Estimates, from a fitted model

# ML-estimated atomic volume [Å³]; ML-estimated highest phonon frequency [cm⁻¹]
Ba<sub>2</sub>Cu<sub>2</sub>AsSe<sub>5</sub> = 26 250
Mn<sub>3</sub>PO<sub>5</sub>(OH)<sub>3</sub> = 9.9 2718
AlAs<sub>2</sub>H<sub>6</sub>NO<sub>8</sub> = 10.2 2575
GeLi<sub>2</sub>Te<sub>3</sub> = 29 360
YCuSe2 = 23 216
CsLaCdS3 = 30 308
VEr<sub>2</sub>S<sub>4</sub> = 21 372
Li<sub>3</sub>Ag<sub>9</sub>Ru<sub>6</sub>N<sub>2</sub>O<sub>21</sub> = 12.0 862
Dy<sub>3</sub>ErBe<sub>13</sub>Si<sub>6</sub>Rh<sub>9</sub> = 13.2 642
Sc(CuTe)3 = 22 234
ScTlCu<sub>2</sub> = 16.4 209
LiCuHSO<sub>5</sub> = 10.0 2445
Pd<sub>3</sub>P<sub>5</sub>As<sub>6</sub> = 18.8 414
La<sub>5</sub>Sn<sub>2</sub>NaS<sub>5</sub>O<sub>7</sub> = 18.5 599
FeCrH<sub>6</sub>C<sub>4</sub>N<sub>2</sub>F<sub>5</sub> = 10.9 2836
RbBBr<sub>4</sub> = 33 635
Nd<sub>2</sub>Zr<sub>3</sub>O<sub>9</sub> = 13.5 762
CaPr2ZnO5 [I4/mcm] = 13.7 644
CuSiN2 [P6_3/mmc, hexagonal] = 10.2 923
Cu2GeSi3S6 = 19.3 565
Si<sub>5</sub>CoH<sub>3</sub>N<sub>9</sub>O = 11.0 2014
CdPH<sub>5</sub>Ti<sub>2</sub>O<sub>4</sub> = 11.1 2432
KAs<sub>2</sub>H<sub>4</sub>PtS<sub>9</sub> = 20 1278
Er2Mo0.35W0.65S2O13 = 13.9 1331
Tb(LaO<sub>2</sub>)<sub>3</sub> = 17.1 559
NaC<sub>0.5</sub>Li<sub>0.5</sub>B<sub>2</sub>H<sub>10</sub>N<sub>2</sub> = 8.9 3039
LuPSe<sub>4</sub> = 26 446
Rb2TlSnF6 [Fm-3m] = 21 490
Fe<sub>1.48</sub>Ni<sub>0.52</sub>P<sub>2</sub>S<sub>6</sub> [C2/m] = 19.5 616
PdCu7 [Fm-3m] = 12.2 255
La2Ti4CrO14 = 12.2 915
VNiF6 = 12.3 655